Machine-learning estimates, not calculations

beta-Ga<sub>2</sub>O<sub>3</sub>, Ba-for-Ga substitution complexed with a Mg-for-Ga substitution; ML-estimated HSE06 hybrid DFT (remark: shallow levels aren't counted); acceptor ionization energy (0/-): 1.43 eV
zircon-type ZrSiO<sub>4</sub>, Mg-for-Zr substitution complexed with a P-for-O substitution; ML-predicted HSE06 hybrid DFT; E<sub>b</sub> for Mg<sub>Zr</sub><sup>2-</sup> + P<sub>O</sub><sup>0</sup> → (Mg<sub>Zr</sub>-P<sub>O</sub>)<sup>2-</sup> (positive = bound): 0.39 eV
diamond-cubic Ge [Fd-3m], P on a lattice site complexed with the Na interstitial; estimated HSE06 hybrid DFT; E<sub>b</sub> for P<sub>Ge</sub><sup>+</sup> + Na<sub>i</sub><sup>+</sup> + 2 e⁻ → (P<sub>Ge</sub>-Na<sub>i</sub>)<sup>0</sup> (positive = bound): 0.09 eV
alpha-quartz SiO<sub>2</sub> [P3<sub>2</sub>21], F-for-O substitution complexed with a S-for-O substitution; ML-predicted HSE06 hybrid DFT; E<sub>b</sub> for F<sub>O</sub><sup>-</sup> + S<sub>O</sub><sup>0</sup> → (F<sub>O</sub>-S<sub>O</sub>)<sup>-</sup> (positive = bound): 0.72 eV
β-Si<sub>3</sub>N<sub>4</sub>, La-for-Si substitution complexed with a Sr-for-Si substitution; ML-predicted HSE06 hybrid DFT; E<sub>b</sub> for Fermi level in the middle of the gap (positive = bound): -0.47 eV
wurtzite AlN [P63mc], As on N's site next to Sc on Al's site; estimated HSE06 hybrid DFT; E<sub>b</sub> for As<sub>N</sub><sup>3+</sup> + Sc<sub>Al</sub><sup>0</sup> + h⁺ → (As<sub>N</sub>-Sc<sub>Al</sub>)<sup>4+</sup> (positive = bound): 0.66 eV
zinc-blende GaAs [F-43m], O<sub>i</sub> migration, q=0; surrogate r2SCAN meta-GGA; migration barrier: 1.96 eV
hafnium zirconium oxide (HfZrO<sub>4</sub>) [Pc], As-for-Zr substitution complexed with the H interstitial, ordered alloy structure; ML-HSE06 hybrid DFT; E<sub>b</sub> for As<sub>Zr</sub><sup>+</sup> + H<sub>i</sub><sup>+</sup> → (As<sub>Zr</sub>-H<sub>i</sub>)<sup>2+</sup> (positive = bound): 0.28 eV
MgO [Fm-3m], P on Mg's site next to Y on Mg's site; ML-HSE06 hybrid DFT; E<sub>b</sub> for P<sub>Mg</sub><sup>2-</sup> + Y<sub>Mg</sub><sup>0</sup> + e⁻ → (P<sub>Mg</sub>-Y<sub>Mg</sub>)<sup>3-</sup> (positive = bound): 2.17 eV
B4 ZnO, Cu-for-Zn substitution complexed with Zn on the O site; ML-predicted HSE06 hybrid DFT (remark: shallow levels aren't counted); triple donor level (3+/2+) above E<sub>v</sub>: 1.01 eV
diamond cubic Si [Fd-3m], P on a lattice site complexed with the H interstitial; estimated HSE06 hybrid DFT; E<sub>b</sub> for P<sub>Si</sub><sup>+</sup> + H<sub>i</sub><sup>-</sup> → (P<sub>Si</sub>-H<sub>i</sub>)<sup>0</sup> (positive = bound): 0.95 eV
InGaZnO4 [P2/m], As on In's site next to Cd on In's site, an ordered alloy; ML-predicted HSE06 hybrid DFT; E<sub>b</sub> for neutral pair from neutral constituents (positive = bound): 2.4 eV
sinoite (Si<sub>2</sub>N<sub>2</sub>O), W-for-Si substitution complexed with the Cr interstitial; estimated HSE06 hybrid DFT (remark: shallow levels aren't counted); triple donor level (3+/2+) above E<sub>v</sub>: 1.2 eV
bixbyite In2O3 [Ia-3], K on In's site next to interstitial Mn; ML-predicted HSE06 hybrid DFT; E<sub>b</sub> for K<sub>In</sub><sup>2-</sup> + Mn<sub>i</sub><sup>2+</sup> → (K<sub>In</sub>-Mn<sub>i</sub>)<sup>0</sup> (positive = bound): 2.08 eV
bulk 2H-MoS<sub>2</sub> [P6<sub>3</sub>/mmc], F<sub>i</sub> migration, q=+1; surrogate r2SCAN meta-GGA; migration barrier: 1.41 eV
rhombohedral YOF [R-3m], Zr<sub>i</sub> migration, q=+4; ML-estimated r2SCAN meta-GGA; migration barrier: 2.14 eV